Machine-learning estimates, not calculations

- ferroelectric orthorhombic HfO$_2$, Na–Zr complex (NaHf–ZrHf): ML-HSE06 (remark: shallow levels aren't counted) transition level above valence band (-1/-3) 1.57 eV
- 4H-SiC, Co–F complex (Co$_{i}$–F$_{i}$): ML-HSE06 (remark: shallow levels aren't counted) transition level above valence band (+2/+1) 0.15 eV
- zinc blende Si$_{0.5}$Ge$_{0.5}$ in F$\bar{4}$3m, Nb–Re complex (NbGe–ReSi), an ordered alloy: ML-estimated HSE06 (remark: shallow levels aren't counted) transition level above valence band (+2/+1) 0.18 eV
- β-Ga$_2$O$_3$, vacancy–F complex (V$_{O}$–F$_{i}$): estimated HSE06 (remark: shallow levels aren't counted) transition level above valence band (+1/-1) 3.46 eV
- alpha-quartz GeO$_2$, N–Be complex (N$_{O}$–Be$_{i}$): estimated HSE06 (remark: shallow levels aren't counted) transition level above valence band (+2/+1) 0.74 eV
- diamond cubic Si in Fd$\bar{3}$m, Cl–Co complex (Cl$_{i}$–Co$_{i}$): ML-HSE06 (remark: shallow levels aren't counted) transition level above valence band (+2/+1) 0.57 eV
- h-BN, Fe–Fe complex (Fe$_{B}$–Fe$_{i}$): estimated HSE06 (remark: shallow levels aren't counted) transition level above valence band (+1/0) 2.54 eV
- corundum (Al$_2$O$_3$), C–Al complex (C$_{Al}$–Al$_{i}$): ML-HSE06 (remark: shallow levels aren't counted) transition level above valence band (-1/-2) 6.57 eV